rhombohedral C12H24IGaO6 (R-3)
functional: ML-r2SCAN and r2SCAN+rVV10
high-frequency polarizability α∞: 33 Å³ per formula unit

tetragonal Cs2Th(AsS4)2 (I41/amd)
functional: ML-HSE06
high-frequency polarizability α∞: 49 Å³ per formula unit

monoclinic Nd2CuTiO6 (P21/c)
functional: ML-r²SCAN
high-frequency polarizability α∞: 17 Å³ per formula unit

C10H17IO5 (P21)
functional: ML-HSE06
high-frequency polarizability α∞: 25 Å³ per formula unit

RbNaMnBr4 (Cc)
functional: ML-r2SCAN+U and HSE06
high-frequency polarizability α∞: 20 Å³ per formula unit

In2P3N7 (P-421m)
functional: ML-r2SCAN and HSE06
high-frequency polarizability α∞: 19 Å³ per formula unit

Sr3BiP (Pnma)
functional: ML-r2SCAN and r2SCAN+rVV10
high-frequency polarizability α∞: 31 Å³ per formula unit

monoclinic Hf3PtI8 (Cm)
functional: ML-r2SCAN and r2SCAN+rVV10
high-frequency polarizability α∞: 67 Å³ per formula unit